A fitted model's guesses for real and hypothetical materials (not calculations).

1. SrSO4 (100) surface (Cmce), from the bulk band edges: ML-HSE06 ionisation energy 8.6 eV
2. Al0.125Ga0.875As0.625Sb0.375/In0.75Al0.25As0.625P0.375 interface, strained to In0.625Al0.375As (001): ML-HSE06 + SOC (remark: this method failed a lab check) valence-band edge of Al0.125Ga0.875As0.625Sb0.375 above that of In0.75Al0.25As0.625P0.375 0.6 eV
3. Sc8SbP7 (P-1): ML-r²SCAN+rVV10 bulk modulus B 99 GPa
4. TbAs (100) contact to CoSb3 (110): ML-r²SCAN+rVV10 with HSE06 band edges (remark: this method failed a lab check; 4f levels left out) Ec − EF at the interface 0.7 eV
5. HfPb on amorphous ZrO2: ML-r2SCAN (remark: a learned potential made the glass; this method failed a lab check) effective work function 3.7 eV
6. Tc3Pt gate on a-Al2O3, with 4.5 interfacial O atoms per nm²: ML-r2SCAN (remark: a learned potential made the glass; this method failed a lab check) effective work function 5.2 eV
7. B-terminated aluminium diboride-structured MgB2 (0001) with a Ta (110) overlayer: ML-r²SCAN+rVV10 (remark: this method failed a lab check) W_sep 6.5 J/m²
8. Al2Zn6Si2Hg3Te15 (Amm2), T = 300 K: ML-r²SCAN+rVV10 κL (isotopically pure) 1.3 W m-1 K-1
9. InGaVF6 (P312): ML-r²SCAN+U (remark: without LO-TO splitting) highest phonon wavenumber at q = 0 (without LO–TO splitting) 492 1/cm
10. Ta4Be7AlCo8 (C2/m): ML-r2SCAN formation energy per atom -0.2 eV per atom
11. Pu6MnO12 (R-3): ML-HSE06 predicted electronic band gap 0.2 eV
12. Sc3WB7 (Cmcm): ML-r2SCAN bulk modulus B 212 GPa
13. Cr3Mo3Pt4 (I4/mmm): ML-HSE06 predicted electronic band gap 0.0 eV
14. LaMg2InSi (I4mm): ML-r²SCAN, quasi-harmonic to first order r²SCAN orientation-averaged coefficient of linear thermal expansion at 300 K 14 10⁻⁶/K
15. Mg(N3)2 (P2_1/c): ML-r²SCAN and r²SCAN+rVV10 static dielectric constant κ 5.4
16. RuRhAlSi (F-43m): ML-r2SCAN predicted electronic band gap 0.0 eV
17. Rb2Mg3Cl8 (C2/m): ML-r²SCAN+rVV10 hole effective mass 6 m_0
18. amorphous 44.3SiO2–19.8Al2O3–28.7ZrO2–7.2TiO2 (mol%): ML-r²SCAN+rVV10 (remark: a learned potential made the glass) energy of formation ΔEf -3.2 eV per atom
19. InxGa1−xAs (x = 0.0625)/GaAs interface, strained to GaAs (001): ML-HSE06 + SOC (remark: this method failed a lab check) valence-band edge of In0.0625Ga0.9375As above that of GaAs 0.0 eV
20. ScV3O9 (P2_1/m), Sc on the vanadium site, at the allowed chemical potentials that minimize its formation energy: ML-r²SCAN with HSE06 band edges (remark: further charges may be stable) formation energy with the Fermi level at midgap 3.6 eV
21. LaFeSb2 (101) surface (P4/nmm): ML-RPBE O adsorption energy (RPBE) -1.0 eV
22. PdIn2 (P2/m): ML-r2SCAN formation energy per atom -0.4 eV per atom
23. Li2Ca2US6 (C2/m): ML-r2SCAN optical dielectric constant 5.4
24. amorphous Si81Zr15B4 oxide: ML-r²SCAN with HSE06's shift (remark: a learned potential made the glass; this method failed a lab check) predicted Tauc gap 6.1 eV